| crystal | symmetry | case | theory | result |
|---|---|---|---|---|
| cubic ScPdRhSn | F-43m, cubic | - | ML-r2SCAN meta-GGA | lightness in the CIE L*a*b* color space 69.0 |
| monoclinic CuSbS | P21, monoclinic | - | ML-r2SCAN meta-GGA | transverse contraction ratio 0.320 |
| orthorhombic Ba3SeS2 | Immm, orthorhombic | at a temperature of 300 K | ML-r2SCAN+rVV10 | median heat-carrier MFP 58 nm |
| orthorhombic Bi3YO6 | Cmc21, orthorhombic | - | ML-r2SCAN meta-GGA | vibrational contribution to the free energy at 298 K 4 meV atom⁻¹ |
| Sr6YRh(ScO3)6 | R-3 | - | ML-r2SCAN meta-GGA | vibrational contribution to the free energy at 50 K 58.4 meV atom⁻¹ |
| triclinic C14H17ClN2OS2 | P-1, triclinic | - | ML-r2SCAN meta-GGA | Eg (r2SCAN, no SOC) 2.83 eV |
| hexagonal Al3RuGa2 | P-62m, hexagonal | - | ML-r2SCAN meta-GGA | electronic density of states at the Fermi level N(EF) 0.299 per eV per atom |
| monoclinic In3BiSe6 | P21/m, monoclinic | - | ML-r2SCAN+rVV10 | bulk modulus B 34 GPa |
| Ba3Tm2Cu2PtO10 | C2/m | - | ML-r2SCAN shifted to the HSE06 gap | direct absorption edge (α = 1 μm⁻¹) 3.57 eV |
| IrFe2La4 | P42/mnm | - | ML-r2SCAN meta-GGA | average elastic wave velocity vm 1.59 km/s |
| triclinic RbBa2CoNiF9 | P-1, triclinic | - | ML-r2SCAN shifted to the HSE06 gap | direct absorption edge (α = 1 μm⁻¹) 5.97 eV |
| monoclinic CaLa7Cr8Sb4 | Pm, monoclinic | - | ML-r2SCAN meta-GGA | cohesive energy per atom 3.92 eV atom⁻¹ |
| rhombohedral NaLi6PdO6 | R-3m, rhombohedral | - | ML-r2SCAN meta-GGA | imaginary part of the dielectric function at 633 nm 0.8 |
| rhombohedral Be7Ge(BO3)6 | R-3, rhombohedral | - | ML-r2SCAN meta-GGA | effective mass of electrons in the (001) plane 1.01 m_0 |
| tetragonal CaLa4Al5 | P4/mmm, tetragonal | - | ML-r2SCAN meta-GGA | imaginary part of the dielectric function at 633 nm 26.8 |
| monoclinic Pu2(CN2)3 | C2/m, monoclinic | - | ML-r2SCAN shifted to the HSE06 gap | long-wavelength refractive index 2.21 |
| monoclinic VSi4Ag8HO15 | C2/c, monoclinic | - | ML-r2SCAN meta-GGA | lower limit of lattice thermal conductivity 0.87 W/(m·K) |
| hexagonal Mg2Ni6B | P-62m, hexagonal | - | ML-r2SCAN+rVV10 | cohesive energy per atom 4.52 eV atom⁻¹ |
| tetragonal Ga2S5 | I4/m, tetragonal | (100)-oriented surface | ML-r2SCAN+rVV10 | half the trace of the surface stress tensor (tensile positive) 0.12 N/m |
| monoclinic Ca4Au2F5 | P2/m, monoclinic | - | ML-r2SCAN meta-GGA | smallest principal Drude plasma energy ħω_p 0.10 eV |
| triclinic Ba7Sr9Zn8W7O45 | P-1, triclinic | - | ML-r2SCAN meta-GGA | estimated direct gap Eg^dir 3.00 eV |
| hexagonal Hf2MnZn3 | P63/mmc, hexagonal | - | ML-r2SCAN meta-GGA | volume 16.2 Å3/atom |
| tetragonal LuMg8Cu2Ni | I4/mcm, tetragonal | - | ML-r2SCAN meta-GGA | ρ·λ 14.6 ×10⁻¹⁶ Ω m² |
| Li2TiCl2Br4 | C2/m | - | ML-r2SCAN with spin–orbit coupling | valence-band spin-splitting energy 0.00 meV |
| monoclinic HfZrSe6 | Pm, monoclinic | - | ML-r2SCAN+rVV10 shifted to the HSE06 gap | long-wavelength refractive index 3.11 |
| rhombohedral Mg3Sr3MnO8 | R-3m, rhombohedral | at a temperature of 300 K | ML-r2SCAN+U | median heat-carrier speed 3.66 km/s |
| tetragonal SrFeCoC2 | I-4m2, tetragonal | - | ML-r2SCAN meta-GGA | elastic tensor component C44 44.1 GPa |
| cubic Ta7Nb9 | Pm-3m, cubic | - | ML-r2SCAN meta-GGA | interband part of Im ε(ω) at a photon energy of 2 eV 10.7 |
| monoclinic Ta3Hg2N | P2/m, monoclinic | - | ML-r2SCAN meta-GGA | electronic density of states N(EF) with SO coupling 0.385 per eV per atom |
| trigonal InCoTeO6 | P-31c, trigonal | at a temperature of 300 K | ML-r2SCAN+U | phonon thermal diffusivity 6.9 mm²/s |
| orthorhombic RbTl3Cl4 | Cmmm, orthorhombic | - | ML-r2SCAN with spin–orbit coupling | r2SCAN+SOC band gap 2.68 eV |
| anti-rutile-structured Ti2N (111) covered by CuAu (101) | - | - | ML-r2SCAN+rVV10 | vertical distance across the interface 2.16 angstrom |